Machine-learning estimates, not calculations

At the ML-predicted r2SCAN+rVV10 level, the SrTl (110)/TiAlN₂ (110) [rock salt (100)] interface shows a work per unit area to separate the interface into two free surfaces of 0.85 J m-2. According to ML-predicted r2SCAN+rVV10, the ZrB₁₂ (111)/ScS (100) interface has a work per unit area to separate the interface into two free surfaces of 3.09 J m-2.